# Learned estimates of DFT results for possibly hypothetical materials

crystal & space group & method & formation energy from the elements [eV/atom] \\
\hline
orthorhombic Pr4Mo4CN7 & Immm, orthorhombic & ML-DFT-r2SCAN & -1.03 \\
Zr6W12O47Te & Cm & ML-r²SCAN+rVV10 & -2.61 \\